crystal  functional  remark  estimated Tauc gap [eV]
a-Si₀.₄₉Zr₀.₃B₀.₂₁O₁.₄₂₆N₀.₃₁₃  ML-r2SCAN with HSE06's shift  a learned potential made the glass; this method failed a lab check  4.48